# Machine-learning estimates for real and hypothetical materials (not calculations)

When InMoO4 in P2/c, #13 is calculated with ML-r²SCAN+rVV10, the mh is 4.5 m_0.